Approximate values: calculated results with some random noise added.

We report the approximate r²SCAN (VASP, relaxed) ΔSBH for electrons for the sulfur dopant replacing silicon at site 4 of plane 1, next to 3 Ti, 1 Ge and 2 Si atoms, at the interface between Si0.5Ge0.5 and amorphous Ti0.50(Si,Ge)0.50 (sample 21) as -0.02 eV.
For reference, the approximate r²SCAN (Ansatz, on VASP's structure, k points: 4) ΔSBH for electrons for In in a void of the film (site 3, with 2 Ti and 8 Ge as neighbours) at a contact of amorphous Ti0.50Ge0.50 on Ge, sample 2 is about -0.03 eV.
If you need the ΔSBH for electrons for P_Si at the a-Ti0.62(Si,Ge)0.38/Si0.5Ge0.5 contact (sample 2, plane 3, site 1, neighbours: 1 Ge, 3 Si), approximate r²SCAN (VASP, unrelaxed, k points: 4) gives -0.43 eV.
As for a-Ti0.33(Si,Ge)0.67/Si0.5Ge0.5 (contact sample 4, dopant: Se on Ge, plane 5, site 3, NN: 1 Ge, 3 Si), the ΔSBH for electrons with approximate HSE06+SOC comes out at about -0.55 eV.
In the case of As substituting for Si in plane 1 (site 1, 4 Si neighbors) at the a-Ni0.50Si0.50/Si interface, sample 3, the ΔSBH for electrons from approximate HSE06+SOC is about -0.49 eV.
The approximate r²SCAN (VASP, unrelaxed, k points: 4, spin orbit: False) data give the ΔSBH for electrons for Sb substituting for Si in plane 3 (site 3, 4 Si neighbors) at the a-Ni0.50Si0.50/Si interface, sample 4 as about -0.9 eV.
The approximate r²SCAN (Ansatz, on VASP's structure) prediction for the ΔSBH for electrons of the boron dopant replacing silicon at film site 10, next to 6 Ti and 1 Si atoms, in sample 17 of an amorphous Ti0.50Si0.50 contact to silicon is about 0.2 eV.
Approximate r²SCAN (VASP, relaxed, k points: 6) predicts the ΔSBH for electrons for B substituting for Si in plane 5 (site 2, 4 Si neighbors) at the a-Ti0.50Si0.50/Si interface, sample 20 to be 0.99 eV.
Checked the approximate r²SCAN (VASP, relaxed, k points: 4, spin orbit: False) ΔSBH for electrons for Sn_Si at the a-Ti0.50(Si,Ge)0.50/Si0.5Ge0.5 contact (sample 13, plane 2, site 1, neighbours: 1 Ge, 3 Si) and got 0.00 eV.
According to approximate HSE06 (VASP, unrelaxed), the ΔSBH for electrons for a-Ti0.50(Si,Ge)0.50/Si0.5Ge0.5 contact sample 9 with Al incorporated on Ge site 4 (layer 1, neighbouring atoms: 3 Ti, 2 Ge, 1 Si) equals about 0.28 eV.
